Machine-learning estimates, not calculations

{"compound": "orthorhombic diniobium carbide (201)/tetragonal dinickel boride (101) junction", "method": "ML-r2SCAN+rVV10", "ideal work of separation (W_sep) [J m⁻²]": 4.52}